| formula | space group | system | method | hydrogen adsorption energy calculated with the r²SCAN functional [eV] |
|---|---|---|---|---|
| Cr4Cu4Sn3IrO24 | Cc | (110) surface | ML-r2SCAN | -1.93 |